Machine-learning estimates, not calculations

We ran surrogate r2SCAN+rVV10 on P63/mmc Ru(10-11) on Cmcm Fe3Al2Si4(010) and found that its work of separation is 4.6 J/m².

When trinickel silicide (111) deposited on iron(100) is calculated with surrogate r2SCAN+rVV10, the work of separation is 4.2 J/m².

When HoHg(110) deposited on palladium silicide (101̄0) is calculated with surrogate r2SCAN+rVV10, the work of separation is 2.8 J/m².

When nickel arsenide (101̄0) deposited on aluminum nitride (101̄0) is calculated with surrogate r2SCAN+rVV10 (remark: this method failed a lab check: work of separation), the work of separation is 1.5 J/m².

We ran surrogate r2SCAN+rVV10 on beryllium sulfide (110) deposited on NiSi₃P₄(102) and found that its work of separation is 0.3 J/m².

We ran surrogate r2SCAN+rVV10 on Pnma TiSi(110) on Pm-3m PdCu3(110) and found that its work of separation is 3.7 J/m².

We ran surrogate r2SCAN+rVV10 on Cmce BaSiN2(010) on P-43m Cu3NbS4(110) and found that its work of separation is 0.9 J/m².

We ran surrogate r2SCAN+rVV10 on Pt₃Si(101̄) deposited on rhombohedral barium titanate (112̄0) (remark: this method failed a lab check: work of separation) and found that its work of separation is 1.4 J/m².

We ran surrogate r2SCAN+rVV10 on nickel(001) on top of B-type pentoxide-type tantalum pentoxide (111) (remark: this method failed a lab check: a work of adhesion's change between two substrates) and found that its work of separation is 1.7 J/m².

We ran surrogate r2SCAN+rVV10 on ZrW₂(110) deposited on barium metasilicate (001) (remark: this method failed a lab check: work of separation) and found that its work of separation is 1.2 J/m².

When hafnium digermanide (010) deposited on Zr₃Te(100) is calculated with surrogate r2SCAN+rVV10, the work of separation is 2.7 J/m².

When Ti₂AlN(101̄0) deposited on molybdenum monocarbide (101̄0) is calculated with surrogate r2SCAN+rVV10, the work of separation is 3.1 J/m².

We ran surrogate r2SCAN+rVV10 on Li(110) on BeO(11−20) (wurtzite structure) (remark: this method failed a lab check: a work of adhesion's change between two substrates) and found that its work of separation is 0.8 J/m².

When I4/m Zr5Te4(110) on P-3m1 BaMg2Bi2(10-11) is calculated with surrogate r2SCAN+rVV10 (remark: this method failed a lab check: work of separation), the work of separation is 0.6 J/m².

We ran surrogate r2SCAN+rVV10 on palladium(001) on top of SrO-terminated cubic perovskite-type strontium titanate (001) (remark: this method failed a lab check: a work of adhesion's change between two substrates) and found that its work of separation is 1.2 J/m².

When yttrium(0001) on top of Sc-terminated aluminium diboride-type scandium diboride (0001) is calculated with surrogate r2SCAN+rVV10 (remark: this method has passed no lab check, and failed one on pairs that react), the work of separation is 2.4 J/m².

We ran surrogate r2SCAN+rVV10 on C2/m Pt3Si(110) on Pn-3m SiC2N4(100) (remark: this method failed a lab check: work of separation) and found that its work of separation is 0.8 J/m².

We ran surrogate r2SCAN+rVV10 on chrome carbide (101) deposited on gold(110) and found that its work of separation is 3 J/m².

When palladium(111) on top of C40-type tantalum disilicide (0001) is calculated with surrogate r2SCAN+rVV10 (remark: this method has passed no lab check, and failed one on pairs that react), the work of separation is 4.5 J/m².

When hafnium dodecaboride (110) deposited on LiTl(100) is calculated with surrogate r2SCAN+rVV10, the work of separation is 2.6 J/m².

We ran surrogate r2SCAN+rVV10 on Na₃OCl(100) deposited on hafnium silicate (110) and found that its work of separation is 0.8 J/m².

We ran surrogate r2SCAN+rVV10 on iron palladium (001) deposited on cobalt(II,III) oxide (100) (remark: this method failed a lab check: work of separation) and found that its work of separation is 4.5 J/m².

When Fm-3m Au(110) on C2/m AlWO4(20-1) is calculated with surrogate r2SCAN+rVV10 (remark: this method failed a lab check: work of separation), the work of separation is 0.8 J/m².

When ruthenium diboride (001) deposited on calcium titanate (010) is calculated with surrogate r2SCAN+rVV10 (remark: this method failed a lab check: work of separation), the work of separation is 1.9 J/m².

When HoTl(110) deposited on copper monotelluride (001) is calculated with surrogate r2SCAN+rVV10, the work of separation is 1.2 J/m².

When NbIr₃(111) deposited on MnIr(112) is calculated with surrogate r2SCAN+rVV10, the work of separation is 4.5 J/m².

When boron(011̄2) deposited on yttrium nitride (100) is calculated with surrogate r2SCAN+rVV10, the work of separation is 2.7 J/m².

We ran surrogate r2SCAN+rVV10 on lanthanum(111) on top of BaO-terminated cubic perovskite-type barium zirconate (001) (remark: this method failed a lab check: a work of adhesion's change between two substrates) and found that its work of separation is 1.1 J/m².

When P-6m2 MoP(0001) on Pmmn RuB2(100) is calculated with surrogate r2SCAN+rVV10, the work of separation is 4.9 J/m².

When Ta₂AlC(0001) deposited on strontium orthotitanate (001) is calculated with surrogate r2SCAN+rVV10 (remark: this method failed a lab check: work of separation), the work of separation is 1.4 J/m².

We ran surrogate r2SCAN+rVV10 on Ti₅Te₄(110) deposited on calcium sulfide (100) (remark: this method failed a lab check: work of separation) and found that its work of separation is 0.4 J/m².

We ran surrogate r2SCAN+rVV10 on Fd-3m LuIr2(110) on Fm-3m Pb(111) and found that its work of separation is 2.7 J/m².